# Properties predicted by machine learning for materials that may not exist

1. monoclinic Ba6Y6MgIn4Ga (No. 8): ML-r2SCAN meta-GGA spectral reflectance R(λ) at 450 nm 48.8 %
2. monoclinic Sr3PdRu4Pt5 intermetallic (No. 12): ML-r2SCAN meta-GGA spectral reflectance R(λ) at 450 nm 58.1 %
3. trigonal Fe2Si13Ni2Pt5Au (No. 156): ML-r2SCAN meta-GGA spectral reflectance R(λ) at 450 nm 45.1 %
4. monoclinic silver gallium bismuth telluride AgGa2BiTe4 (No. 10): ML-r²SCAN+rVV10 spectral reflectance R(λ) at 450 nm 62.4 %
5. tetragonal ScMnAu2 intermetallic (No. 123): ML-r2SCAN meta-GGA spectral reflectance R(λ) at 450 nm 44.0 %
6. CuAg2Sn (Pmmn): ML-r2SCAN meta-GGA spectral reflectance R(λ) at 450 nm 65.2 %
7. orthorhombic Y2Ni2Ag3 intermetallic (No. 65): ML-r2SCAN meta-GGA spectral reflectance R(λ) at 450 nm 53.8 %
8. orthorhombic AgInGa intermetallic (No. 62): ML-r2SCAN meta-GGA spectral reflectance R(λ) at 450 nm 78.9 %
9. LaY2Au3 (P-3m1): ML-r2SCAN meta-GGA spectral reflectance R(λ) at 450 nm 39.7 %
10. monoclinic Ti3IrPd2 intermetallic (No. 15): ML-r2SCAN meta-GGA spectral reflectance R(λ) at 450 nm 48.6 %
11. Cu3ZrSe4 (P-43m): ML-r²SCAN+rVV10 spectral reflectance R(λ) at 450 nm 26.7 %
12. rhombohedral AgSnSbSe (No. 160): ML-r²SCAN+rVV10 spectral reflectance R(λ) at 450 nm 37.6 %
13. rhombohedral Ga4Fe2Ni2Te3O22 (No. 160): ML-r²SCAN+U spectral reflectance R(λ) at 450 nm 14.9 %
14. orthorhombic Y3Ru3Zn8 intermetallic (No. 71): ML-r2SCAN meta-GGA spectral reflectance R(λ) at 450 nm 57.7 %
15. orthorhombic Tm2CoIn8 intermetallic (No. 63): ML-r2SCAN meta-GGA spectral reflectance R(λ) at 450 nm 64.4 %
16. monoclinic In8Fe2Au intermetallic (No. 12): ML-r2SCAN meta-GGA spectral reflectance R(λ) at 450 nm 69.0 %
17. orthorhombic La2Ag5Al5 intermetallic (No. 38): ML-r2SCAN meta-GGA spectral reflectance R(λ) at 450 nm 55.9 %
18. orthorhombic CoPt6Zn5 intermetallic (No. 65): ML-r2SCAN meta-GGA spectral reflectance R(λ) at 450 nm 54.5 %
19. tetragonal HoRu2Y2 intermetallic (No. 139): ML-r2SCAN meta-GGA spectral reflectance R(λ) at 450 nm 48.9 %
20. Y4CdGa3 (Imm2): ML-r2SCAN meta-GGA spectral reflectance R(λ) at 450 nm 39.1 %
21. Ti3In7 (P-62c): ML-r2SCAN meta-GGA spectral reflectance R(λ) at 450 nm 51.2 %
22. NaPtF6 (R-3): ML-r2SCAN meta-GGA spectral reflectance R(λ) at 450 nm 12.7 %
23. orthorhombic Ca6MgNi2 intermetallic (No. 71): ML-r2SCAN meta-GGA spectral reflectance R(λ) at 450 nm 57.9 %
24. monoclinic Pd3SbGa (No. 15): ML-r2SCAN meta-GGA spectral reflectance R(λ) at 450 nm 49.7 %
25. cubic Sc4Pd7Ni6 intermetallic (No. 229): ML-r2SCAN meta-GGA spectral reflectance R(λ) at 450 nm 56.0 %
26. tetragonal Sr2Ni3CuGa4 intermetallic (No. 115): ML-r2SCAN meta-GGA spectral reflectance R(λ) at 450 nm 55.8 %
27. orthorhombic Zr6CoIr5 intermetallic (No. 65): ML-r2SCAN meta-GGA spectral reflectance R(λ) at 450 nm 43.3 %
28. tetragonal MgPd2Ga intermetallic (No. 123): ML-r2SCAN meta-GGA spectral reflectance R(λ) at 450 nm 37.1 %
29. tetragonal YSc2In intermetallic (No. 123): ML-r2SCAN meta-GGA spectral reflectance R(λ) at 450 nm 39.1 %
30. orthorhombic PdSc2Au intermetallic (No. 71): ML-r2SCAN meta-GGA spectral reflectance R(λ) at 450 nm 24.5 %
31. Ni2Co2Rh5 (P-1): ML-r2SCAN meta-GGA spectral reflectance R(λ) at 450 nm 69.5 %
32. Mg5Zr8In5Pt2Rh (P-1): ML-r2SCAN meta-GGA spectral reflectance R(λ) at 450 nm 50.5 %